Surrogate-model predictions

ML-estimated r2SCAN+rVV10 run on Fm-3m Au(111) on Cmcm La3TaO7(100) (remark: this method failed a lab check: work of separation) finished: work of separation W_sep = 0.8 J/m^2
ML-estimated r2SCAN+rVV10 run on Pm-3m SrHg(111) on Im-3m Nb(110) finished: work of separation W_sep = 2 J/m^2
ML-estimated r2SCAN+rVV10 run on Cu(111)/Ca2PI(10-14) junction (remark: this method failed a lab check: work of separation) finished: work of separation W_sep = 1.2 J/m^2
ML-estimated r2SCAN+rVV10 run on ZnO(10-10)/tetragonal BaTiO3(100) junction finished: work of separation W_sep = 1.5 J/m^2
ML-estimated r2SCAN+rVV10 run on VNi3(112)/K2PtCl4(111) junction (remark: this method failed a lab check: work of separation) finished: work of separation W_sep = 1.4 J/m^2
ML-estimated r2SCAN+rVV10 run on TiN(001) on Zr-terminated Zr2SnC(0001) (remark: this method has passed no lab check, and failed one on pairs that react) finished: work of separation W_sep = 3.1 J/m^2
ML-estimated r2SCAN+rVV10 run on BaSe3(100)/AuI(001) junction finished: work of separation W_sep = 0.2 J/m^2
ML-estimated r2SCAN+rVV10 run on CuAu3(100)/TiSi2(010) (Cmcm) junction finished: work of separation W_sep = 3.1 J/m^2
ML-estimated r2SCAN+rVV10 run on I41/amd YSi2(001) on Pm-3m AuZn(111) finished: work of separation W_sep = 2.2 J/m^2
ML-estimated r2SCAN+rVV10 run on Ca4P2O(001)/Sr4As2O(001) junction finished: work of separation W_sep = 0.7 J/m^2
ML-estimated r2SCAN+rVV10 run on Nb2GaC(0001)/DyH2(111) junction finished: work of separation W_sep = 2.6 J/m^2
ML-estimated r2SCAN+rVV10 run on MgV2O6(001)/SrZn2P2(10-11) junction finished: work of separation W_sep = 0.6 J/m^2
ML-estimated r2SCAN+rVV10 run on P3121 Te(10-10) on Fm-3m SnTe(100) finished: work of separation W_sep = 0.4 J/m^2
ML-estimated r2SCAN+rVV10 run on CuAl(001)/VRh3(100) junction finished: work of separation W_sep = 4.2 J/m^2
ML-estimated r2SCAN+rVV10 run on WN(10-12)/Ba2PdF6(100) junction (remark: this method failed a lab check: work of separation) finished: work of separation W_sep = 1.8 J/m^2
ML-estimated r2SCAN+rVV10 run on AlN(11-20)/SrCaSi(001) junction finished: work of separation W_sep = 1.1 J/m^2